# Learned estimates of DFT results for possibly hypothetical materials

When Mg4MnTe5 (I-4, No. 82) is calculated with ML-r²SCAN+rVV10, the hole mass is 1.62 mₑ.

We ran ML-r2SCAN on Ca2GdTaO6 (Fm-3m, No. 225) and found that its hole mass is 1.58 mₑ.

When Sr2HfSnO6 (Fm-3m, No. 225) is calculated with ML-r2SCAN, the hole mass is 1.89 mₑ.

When Gd2Zn2O5 (Pnma, No. 62) is calculated with ML-r2SCAN, the hole mass is 1.20 mₑ.

We ran ML-r2SCAN on SrHgF4 (C2/c, No. 15) and found that its hole mass is 6.0 mₑ.

When ScIn2VO6 (R3, No. 146) is calculated with ML-r²SCAN+U, the hole mass is 8.5 mₑ.

We ran ML-r2SCAN on TlSc(BO3)2 (R-3) and found that its hole mass is 1.98 mₑ.

When ordered Cs0.5Li0.5CuI2 (I222, No. 23) is calculated with ML-r²SCAN+rVV10, the hole mass is 1.50 mₑ.

When VCrCo2AgO4F3 (P21/m, No. 11) is calculated with ML-r²SCAN+U, the hole mass is 7.2 mₑ.

We ran ML-r2SCAN on Mg2Sc3Al6BO17 (P2/m, No. 10) and found that its hole mass is 6.0 mₑ.

When K6Te2S (I4/mmm) is calculated with ML-r2SCAN, the hole mass is 6.6 mₑ.

When KLuP2O7 (P21/c, No. 14) is calculated with ML-r2SCAN, the hole mass is 10.1 mₑ.

When Ba2Ca4Lu2ScAl3S15 (Cmc21, No. 36) is calculated with ML-r²SCAN+rVV10, the hole mass is 1.78 mₑ.

We ran ML-r²SCAN+rVV10 on Cd6NiSe6I11 (I41, No. 80) and found that its hole mass is 3.10 mₑ.

We ran ML-r²SCAN+rVV10 on SmH24C12N3O12 (P-1) and found that its hole mass is 12.3 mₑ.

We ran ML-r²SCAN+rVV10 on LiPb2BiO4 (P4/nbm) and found that its hole mass is 1.47 mₑ.

When Pb3S2(SH)Cl (Pmc21, No. 26) is calculated with ML-r²SCAN+rVV10, the hole mass is 0.75 mₑ.

We ran ML-r²SCAN+rVV10 on LaBiSe3 (Pnma, No. 62) and found that its hole mass is 0.83 mₑ.

We ran ML-r²SCAN+U on InMoOF2 (P4/mmm, No. 123) and found that its hole mass is 1.48 mₑ.

We ran ML-HSE06 with spin-orbit coupling where it matters, averaged at 300 K, over all directions on SrY2O4 (Cmce, No. 64) and found that its ⟨m_h*⟩ (HSE06) is 2.48 mₑ.

When C9H20N4 (Cmc21) is calculated with ML-r2SCAN, the hole mass is 7.2 mₑ.

When ScSi4B18C (C2/m, No. 12) is calculated with ML-r2SCAN, the hole mass is 0.86 mₑ.

When K4ReSeI6Br6 (Fm-3m, No. 225) is calculated with ML-r²SCAN+rVV10, the hole mass is 1.27 mₑ.

We ran ML-r2SCAN on Cs2Ti2As2O11 (C2/c, No. 15) and found that its hole mass is 8.4 mₑ.